Surrogate-model predictions for materials that may not exist.

ML-DFT-r2SCAN gives YNi on InAlAs2(001) an interface energy per unit area of -1.12 J/m². ML-DFT-r2SCAN predicts that the Lu/Si(110) interface, with Zn segregation has an interface energy per unit area of -1.63 J/m². ML-DFT-r2SCAN gives PdTe2 on F-terminated diamond(110) an interface energy per unit area of -3.94 J/m². ML-DFT-r2SCAN gives the In/GaP(110) interface an interface energy per unit area of 0.46 J/m². ML-DFT-r2SCAN predicts that Pt5Ga3 on AlAs(001) has an interface energy per unit area of 0.27 J/m². ML-DFT-r2SCAN gives the PdSn/GaAs(100) interface an interface energy per unit area of 0.92 J/m². ML-DFT-r2SCAN gives the La$_3$Sn$_7$/AlN(10-10) interface an interface energy per unit area of 1.40 J/m². ML-DFT-r2SCAN predicts that the HfGe$_2$/β-Ga$_2$O$_3$(010) interface has an interface energy per unit area of -0.65 J/m². ML-DFT-r2SCAN predicts that the LaSi$_2$/InP(110) interface has an interface energy per unit area of -0.22 J/m². ML-DFT-r2SCAN gives the Ca$_2$In/SiGe(110) interface an interface energy per unit area of -0.07 J/m². ML-DFT-r2SCAN gives the VNi$_2$Ga/AlP(110) interface an interface energy per unit area of 0.74 J/m². ML-DFT-r2SCAN predicts that Sn4As3 on 3C-SiC(110) has an interface energy per unit area of 2.01 J/m². ML-DFT-r2SCAN predicts that the Ga/c-BN(110) interface has an interface energy per unit area of 3.46 J/m². ML-DFT-r2SCAN gives the Rh$_2$Si/4H-SiC(000-1) interface an interface energy per unit area of 1.36 J/m². ML-DFT-r2SCAN predicts that LaH2 on β-Ga2O3(001) has an interface energy per unit area of -3.16 J/m². ML-DFT-r2SCAN gives Ta on ZnO(0001) an interface energy per unit area of -2.98 J/m². ML-DFT-r2SCAN predicts that the Sc$_2$Pt/Ge(110) interface has an interface energy per unit area of -0.29 J/m². ML-DFT-r2SCAN predicts that the Pt/InGaP$_2$(001) interface has an interface energy per unit area of -1.20 J/m². ML-DFT-r2SCAN predicts that the TiZn$_3$/Ge(100) interface has an interface energy per unit area of 0.67 J/m². ML-DFT-r2SCAN predicts that ScIn3 on AlP(110) has an interface energy per unit area of 0.61 J/m². ML-DFT-r2SCAN predicts that the TaPt$_3$/GaAs(110) interface has an interface energy per unit area of 1.00 J/m². ML-DFT-r2SCAN gives the Nb$_3$Ga/Ge(100) interface an interface energy per unit area of 0.52 J/m². ML-DFT-r2SCAN gives the CoSi$_2$/AlP(001) interface an interface energy per unit area of 1.51 J/m². ML-DFT-r2SCAN predicts that the Pd$_3$B/GaN(000-1) interface has an interface energy per unit area of 1.33 J/m². ML-DFT-r2SCAN predicts that the LaC$_2$/GaSb(100) interface has an interface energy per unit area of -0.37 J/m². ML-DFT-r2SCAN predicts that Sc3CoC4 on InGaP2(001) has an interface energy per unit area of -0.47 J/m². ML-DFT-r2SCAN gives LaB6 on ZnS(001) an interface energy per unit area of 0.52 J/m². ML-DFT-r2SCAN gives the ErSb/In$_2$AsP(110) interface an interface energy per unit area of -0.04 J/m². ML-DFT-r2SCAN predicts that the PtGa$_2$/ZnO(000-1) interface has an interface energy per unit area of 0.98 J/m². ML-DFT-r2SCAN gives ZrVSi on ZnO(000-1) an interface energy per unit area of -2.84 J/m². ML-DFT-r2SCAN gives the RhTe/4H-SiC(000-1) interface an interface energy per unit area of 0.76 J/m². ML-DFT-r2SCAN predicts that VNi2 on GaSb(001) has an interface energy per unit area of 0.83 J/m².